ML-r2SCAN predicts that Ti5Ge3 on Ga2AsSb(001) has an interface energy of 0.53 J/m².
ML-r2SCAN predicts that Au3Zn on 6H-SiC(0001) has an interface energy of 1.41 J/m².
ML-r2SCAN predicts that Fe2P on Si(001), with segregated Be has an interface energy of 1.86 J/m².
ML-r2SCAN gives AlAs (001) with a Sc overlayer an interface energy of -1.77 J/m².